# Approximate values from a learned model for possibly hypothetical materials (not simulated directly)

Mg₃GeC (space group Cmcm) / ML-r²SCAN / root-mean-square Fermi velocity: 7.8 ×10⁵ m/s